# A fitted model's guesses for real and hypothetical materials

With ML-r2SCAN, we obtain for Li10SnGe3Bi2 in P4/nmm a net spin moment of 0.00 μB per atom. Calculations on Al9NiBa in P63/mmc with ML-r2SCAN yield a minimum principal-axis bare plasma energy ħω_p,min of 3.9 eV. Calculations on PdTi3B2 in P4/mmm with ML-r2SCAN yield an imaginary dielectric function ε_2 (interband only) at 2 eV of 18. Calculations on LaSi2Bi5TeO12 in I4mm with ML-r2SCAN yield a phonon free energy F_ph(200 K) of 41 meV per atom.